ML-r2SCAN+U gives Ni1 O6 Pd1 Y2 (space group P2$_{1}$/c, No. 14) (at a temperature of 300 K) a cutoff frequency for 50% of the phonon heat transport of 66.4 cm^-1.
ML-DFT-r2SCAN gives Cs2 Ge1 Li2 O4 (space group P$\bar{1}$, No. 2) (at a temperature of 300 K) a cutoff frequency for 50% of the phonon heat transport of 33.2 cm^-1.
ML-r2SCAN+rVV10 gives Ge1 Sb2 Te5 (space group Pnma, No. 62) (at a temperature of 300 K) a cutoff frequency for 50% of the phonon heat transport of 23.6 cm^-1.
ML-r2SCAN+rVV10 predicts that In4 S3 Se3 (space group P2$_{1}$2$_{1}$2$_{1}$, No. 19) (at a temperature of 300 K) has a cutoff frequency for 50% of the phonon heat transport of 23.9 cm^-1.
ML-r2SCAN+U predicts that Co1 La1 S3 (space group Pnma, No. 62) (at a temperature of 300 K) has a cutoff frequency for 50% of the phonon heat transport of 62.3 cm^-1.
ML-r2SCAN+rVV10 gives Cu1 Ga1 Mn1 Te3 (space group Cm, No. 8) (at a temperature of 300 K) a cutoff frequency for 50% of the phonon heat transport of 29.6 cm^-1.
ML-r2SCAN+rVV10 gives Sc2TeS2 (space group Immm) (at 300 K) a cutoff frequency for 50% of the phonon heat transport of 63.7 cm^-1.
ML-DFT-r2SCAN predicts that Ca5As4N4 (space group C2/m) (at 300 K) has a cutoff frequency for 50% of the phonon heat transport of 57.0 cm^-1.
ML-r2SCAN+rVV10 gives Ba6 Ca3 Cs2 Te10 (space group P$\bar{1}$, No. 2) (at a temperature of 300 K) a cutoff frequency for 50% of the phonon heat transport of 28.9 cm^-1.
ML-r2SCAN+U gives Mn1 O4 Zn2 (space group I4/mmm, No. 139) (at a temperature of 300 K) a cutoff frequency for 50% of the phonon heat transport of 69.6 cm^-1.
ML-r2SCAN+rVV10 predicts that F4 Ge1 (space group I4/mmm, No. 139) (at a temperature of 300 K) has a cutoff frequency for 50% of the phonon heat transport of 90 cm^-1.
ML-DFT-r2SCAN predicts that Be4 S1 Se3 (space group R3m, No. 160) (at a temperature of 300 K) has a cutoff frequency for 50% of the phonon heat transport of 93 cm^-1.